In place of calculations or measurements, all entries below give a machine-learned model's estimate of what the named method would yield. Some random noise has been added.

For an interface holding Al at an areal density of 13.6 nm^-2 between La (111) and PdSi (011) (MnP type) (remark: not checked against measurements), the relaxed adhesion energy (work per area to split the interface, minimized over which surface keeps the impurity) at the ML-predicted r2SCAN level of theory is 2.15 J m⁻².
The predicted best-site segregation energy for As substituting for Si located at the Si (100)/a-Al0.6Nd0.4O1.5 boundary (remark: an idealized interface; a learned potential made the glass), using ML-predicted r2SCAN, is -0.4 eV.
Checked the ML-predicted r2SCAN+rVV10 relaxed work of adhesion for the Ag (111)-on-GeO2 (101) (rutile structure) interface carrying a sheet density of 2.2e14 O atoms per cm² (remark: this method failed a lab check: a work of adhesion's change between two substrates) and got 1.73 J m⁻².
The ML-predicted HSE06 value of the complex binding energy (positive means attraction) for neutral defects for the Pt$_{i}$–As$_{Si}$ pair in beta-trisilicon tetranitride is about 1.3 eV.
Note that the ML-predicted HSE06 complex binding energy (neutral defects, > 0 is attractive) for the (Ru_i–Br_Sb) defect complex in gallium(III) antimonide is 0.72 eV.
We consider a complex of hafnium replacing zirconium and a sodium interstitial in baddeleyite (ZrO2), for which the ML-predicted HSE06 Eb for neutral defects (energy cost of separating the pair) is 0.5 eV.
The ML-predicted r2SCAN value of the interfacial work of separation for K (110) on Ni2Si (100) (Co2Si type) with F at 3.1 atoms per nm² between them (remark: not checked against measurements) is 1.1 J m⁻².
For a system consisting of Bi on O's site next to H on O's site in hexagonal La2O3 (P-3m1), the ML-predicted HSE06 pair binding energy (positive means attraction) for neutral pair from neutral constituents is 0.4 eV.
Here the dopant segregation energy for the S-on-Ge substitution at the Sc5Pb3 (relaxed from COD 2310215)/Ge (100) interface (remark: an idealized interface) is given by ML-predicted r2SCAN as -4.1 eV.
The ML-predicted HSE06 value of the pair dissociation energy (energy needed to split the neutral pair into isolated neutral defects) for a single Ni adatom immediately neighbouring Re at a site normally held by Mo in monolayer MoS2 is about 1.48 eV.
The ML-predicted HSE06 data give the complex binding energy (neutral pair from neutral constituents, > 0 is attractive) for a vacancy of Zr next to interstitial Cu in monoclinic ZrO2 (P21/c) as 7.0 eV.
[ML-predicted HSE06] The interstitial trapping energy (energy before capture minus energy after, neutral charge states throughout) for the W_i defect attached to a vacant site bordered by one N in substitutional positions in diamond cubic Si (Fd$\bar{3}$m) is 3.45 eV.
Here the binding energy (isolated defects minus complex) for neutral pair from neutral constituents for the vacancy-Re pair (Vac_O–Re_Zn) in monoclinic InGaZnO4 (P2/m, No. 10, modeled as an ordered alloy) is given by ML-predicted HSE06 as about 0.7 eV.
